Estimates, from a fitted model

The standard ML-estimated band gap of As4Ni3Ru2O16 is 0.85 electron volts.
The standard ML-estimated elastic constant C12 of Hf0.75Y0.25O1.909 is 130 GPa.
The standard ML-estimated volume per atom of Nb2DyC2 (I4/mmm, No. 139) is 15.03 Å³.
The standard ML-estimated elastic constant C12 of GeC is 110 GPa.
The standard ML-estimated formation energy of H4BrNO4 is -0.30 eV atom⁻¹.
The standard ML-estimated bulk modulus of Ba3Mo0.9W0.1NbO8.5 is 66 GPa.
The standard ML-estimated thermal conductivity of Bi3S2Se is 0.34 W/(m K).
The standard ML-estimated volume per atom of RuZn is 13.86 Å³.